| crystal | symmetry | case | functional | remark | result |
|---|---|---|---|---|---|
| GeMg₅Na₂Sn₂ | P6₃/mmc, #194 | - | ML-DFT (r2SCAN) | - | shear modulus of elasticity 25 GPa |
| P-3m1 TiS2(0001) on P63/mmc MoS2(0001) | - | - | ML-r2SCAN+rVV10 with HSE06 band edges | - | ΔEv (TiS₂ relative to MoS₂) -0.1 eV |
| amorphous SiO2/HfO2 with an oxide layer of 50% Ce and 50% Gd | - | - | ML-DFT (r2SCAN) | a learned potential made the glass; this method failed a lab check; the HfO2 is largely crystalline | threshold voltage shift -0.47 V |
| P1̄ Bi₄O₇(010) on F4̄3m zinc sulfide (110) | - | - | ML-r2SCAN+rVV10 with HSE06 band edges | - | ΔEv (Bi₄O₇ relative to ZnS) -0.2 eV |
| Ir₁₂Mn₃Ru | P4/mmm, #123 | - | ML-DFT (r2SCAN) | - | ħω_p 5.0 eV |
| Au₆GaHf₂ | C2/m, #12 | (010)-oriented surface | ML-DFT (r2SCAN) | - | vacuum work function 4.7 eV |
| NdTe₆Y₃ | P2₁/m, #11 | - | ML-DFT (r2SCAN) | - | mh 0.5 mₑ |
| CoGe | P4/mmm, #123 | - | ML-DFT (r2SCAN) | - | average linear thermal expansion coefficient at 300 K 16 ×10⁻⁶ K⁻¹ |
| P4/nmm tungsten trioxide (001) on P2/c yttrium tantalate (001) | - | - | ML-r2SCAN+rVV10 with HSE06 band edges | - | ΔEv (WO₃ relative to YTaO₄) -0.6 eV |
| Cs₃H₅Mg | I4/mcm, #140 | 300 K | ML-DFT (r2SCAN) | - | lattice thermal conductivity without isotope scattering 1.0 W m⁻¹ K⁻¹ |
| Ca3Sc2In18Te4 | P31m | - | ML-DFT (r2SCAN) | - | bulk modulus B 40 GPa |
| a-As₄₁Ge₆Se₄₆Te₇ | - | - | ML-r2SCAN+D3 | a learned potential made the glass | energy of formation per atom 0.0 eV per atom |
| Ba₂O₇RaZr₂ | I4/mmm, #139 | - | ML-DFT (r2SCAN) | - | predicted electronic band gap 3.7 eV |
| a-Ta₂O₅-SiO₂-SrO (32.5 mol% Ta₂O₅ and 7.9 mol% SrO, balance SiO₂) | - | - | an ML model of a learned potential | - | mass density (ρ) 4.8 g/cm3 |
| a-La₂O₃-SiO₂-ZrO₂ (28.7 mol% ZrO₂ and 25 mol% La₂O₃, balance SiO₂) | - | - | ML-r2SCAN+rVV10 | a learned potential made the glass | mass density (ρ) 4.9 g/cm3 |
| gallium(010)–tin diselenide monolayer interface | - | - | ML-r2SCAN+rVV10 | - | unrelaxed W_sep 4.6 J/m² |
| As₄B₃ReSi | P3m1, #156 | (101̄3)-oriented surface, from the bulk band edges | ML-hybrid DFT (HSE06) | - | E_vac − E_VBM 5.1 eV |
| Hf₂ZnZr | P4mm, #99 | - | ML-DFT (r2SCAN) | - | ΔHf -0.1 eV per atom |
| Cl₆NaNpRb | P3̄1c, #163 | - | ML-r2SCAN+rVV10 | - | predicted electronic band gap 1.9 eV |
| CeK₂S₄Sr | P2/m, #10 | - | ML-DFT (r2SCAN) | - | predicted electronic band gap 1.2 eV |
| BaCa₂In₄Zn | R3̄m, #166 | - | ML-DFT (r2SCAN) | - | ħω_p 3.3 eV |
| B₂CrW₂ | P4/mbm, #127 | (110)-oriented surface | ML-r2SCAN+rVV10 | - | surface energy 3.8 J/m² |
| Ni2In3 on AlSb(110) | - | - | ML-r2SCAN with HSE06 band edges | this method failed a lab check | electron injection barrier 1.0 eV |
| Ca2V2O7 | C2/m | - | ML-r2SCAN+U | without LO-TO splitting | highest Γ-point phonon frequency 952 cm^-1 |